Rough figures, taken from calculations and perturbed at random.

The binding energy Eb (energy released on pairing) for neutral pair from neutral constituents that approximate DFT-HSE06 assigns to a Ni–Ga defect pair (Ni_i–Ga_Si) in elemental silicon is about 0.4 eV.
At the approximate DFT-HSE06 level, the binding energy Eb (energy released on pairing) for neutral pair from neutral constituents for a Mn–As defect pair (Mn_Ga–As_N) in gallium(III) nitride is about 0.69 eV.
The approximate DFT-HSE06 binding energy Eb (energy released on pairing) for neutral pair from neutral constituents for a Sc–Cl defect pair (Sc_Zr–Cl_O) in monoclinic zirconium oxide is 4.81 eV.
In this work, the binding energy Eb (energy released on pairing) for neutral pair from neutral constituents for a H–Ba defect pair (H_i–Ba_Hf) in monoclinic hafnium dioxide (P21/c) (remark: the host may rearrange around Ba_Hf(0)) at the approximate DFT-HSE06 level is 4.74 eV.
Approximate DFT-HSE06 | a vacancy–C defect pair (Va_Ga–C_Ga) in gallium(III) nitride | binding energy Eb (energy released on pairing) for neutral pair from neutral constituents | about 3.60 eV
With approximate DFT-HSE06, the binding energy Eb (energy released on pairing) for neutral pair from neutral constituents for a vacancy of Si next to interstitial O in zinc-blende SiGe (F-43m, an ordered alloy) (remark: v_Si–O_i(0) can rearrange into a lower defect) is 1.2 eV.
When a vacancy–N defect pair (Va_O–N_O) in hexagonal lanthanum(III) oxide (remark: a level of N_O–v_O may be missing) is treated with approximate DFT-HSE06, the binding energy Eb (energy released on pairing) for neutral pair from neutral constituents is about 2.30 eV.
The approximate DFT-HSE06 prediction for the binding energy Eb (energy released on pairing) for neutral pair from neutral constituents of B on Si's site next to P on Si's site in HfSiO4 (I41/amd) is about 5.44 eV.
The binding energy Eb (energy released on pairing) for neutral pair from neutral constituents that approximate DFT-HSE06 assigns to a N–Ga defect pair (N_O–Ga_Al) in α-aluminium oxide is 0.14 eV.
The approximate DFT-HSE06 value of the binding energy Eb (energy released on pairing) for neutral pair from neutral constituents for a Sc–N defect pair (Sc_Hf–N_O) in polar orthorhombic hafnium dioxide (Pca21) is 1.54 eV.
